A fitted model's guesses for known or invented materials:

hexagonal LaTeCl in P6_3mc by ML-r²SCAN+rVV10 and r²SCAN -> largest longitudinal d 9 pC/N
hexagonal MgCo3Cr2 in P6_3/mmc by ML-r2SCAN -> lowest plasma frequency 2.5 eV
tetragonal SnCrAsO6 in P4_2nm by ML-r²SCAN+U shifted to the HSE06 gap -> onset of direct absorption at 10 per μm 5.2 eV
hexagonal Zn3Pt2Ba in P6/mmm by ML-r2SCAN -> formation energy with spin-orbit coupling -0.6 eV/atom